Surrogate-model predictions

hexagonal Zr(101̄1)/fcc Pt(100) | surrogate r2SCAN+rVV10 | work of separation: 6.31 J/m²
orthorhombic ScGe(001)/orthorhombic HfTe₅(021) | surrogate r2SCAN+rVV10 | work of separation: 1.27 J/m²
orthorhombic YGe(111)/trigonal SrMg₂Bi₂(101̄1) | surrogate r2SCAN+rVV10 (remark: this method failed a lab check: work of separation) | work of separation: 0.95 J/m²
hexagonal MgB₂(101̄1)/rhombohedral NaRhO₂(101̄4) | surrogate r2SCAN+rVV10 (remark: this method failed a lab check: work of separation) | work of separation: 2.38 J/m²
fcc Cu(111)/orthorhombic YF₃(010) | surrogate r2SCAN+rVV10 (remark: this method failed a lab check: work of separation) | work of separation: 0.37 J/m²
fcc Co(111)/hexagonal Li₃As(101̄1) | surrogate r2SCAN+rVV10 (remark: this method failed a lab check: work of separation) | work of separation: 1.61 J/m²
cubic ThN(100)/hexagonal Zr(101̄0) | surrogate r2SCAN+rVV10 | work of separation: 2.59 J/m²
cubic TaIr₃(110)/cubic ZnS(110) | surrogate r2SCAN+rVV10 (remark: this method failed a lab check: work of separation) | work of separation: 2.47 J/m²
cubic LaMg(100)/cubic ZrC(100) | surrogate r2SCAN+rVV10 | work of separation: 1.78 J/m²
Cmcm YGe(111) on I-42d CuAlTe2(103) | surrogate r2SCAN+rVV10 (remark: this method failed a lab check: work of separation) | work of separation: 1.32 J/m²
cubic ZrRu(111)/orthorhombic InSbS₃(001) | surrogate r2SCAN+rVV10 (remark: this method failed a lab check: work of separation) | work of separation: 2.96 J/m²
cubic LiZn(111)/CsCl-type HoHg(110) | surrogate r2SCAN+rVV10 | work of separation: 1.57 J/m²
cubic AlP(110)/orthorhombic CsPbBr₃(010) | surrogate r2SCAN+rVV10 | work of separation: 0.74 J/m²
β-Mn-type Mo₃Al₂C(110)/cubic antiperovskite Ca₃PN(110) | surrogate r2SCAN+rVV10 (remark: this method failed a lab check: work of separation) | work of separation: 2.27 J/m²
zircon-type TbVO₄(110)/trigonal Mg₃Nb₆O₁₁(0001) | surrogate r2SCAN+rVV10 | work of separation: 1.57 J/m²
cubic YZn(100)/tetragonal PdHg(101) | surrogate r2SCAN+rVV10 | work of separation: 2.83 J/m²
P-3m1 ZrSe2(0001) on P41212 TeO2(101) | surrogate r2SCAN+rVV10 | work of separation: 0.25 J/m²
rhombohedral CdCl₂(0001)/rhombohedral RbTmO₂(0001) | surrogate r2SCAN+rVV10 | work of separation: 0.22 J/m²
MAX-phase Ti₂GaN(101̄1)/hexagonal SrPd₅(0001) | surrogate r2SCAN+rVV10 | work of separation: 3.9 J/m²
zircon-type GdVO₄(110)/cubic Ca₃BiN(100) | surrogate r2SCAN+rVV10 | work of separation: 1.08 J/m²
orthorhombic Ti₃B₄(001)/cubic La₂Hf₂O₇(110) | surrogate r2SCAN+rVV10 (remark: this method failed a lab check: work of separation) | work of separation: 0.92 J/m²
Ir(001) on AlF3(10−10) (rhombohedral trifluoride structure) | surrogate r2SCAN+rVV10 (remark: this method failed a lab check: a work of adhesion's change between two substrates) | work of separation: 0.28 J/m²
orthorhombic ZrTe₅(010)/hexagonal Ti₂GaC(0001) | surrogate r2SCAN+rVV10 | work of separation: 2.41 J/m²
hexagonal Sr(101̄1)/hexagonal Cd(0001) | surrogate r2SCAN+rVV10 | work of separation: 1.22 J/m²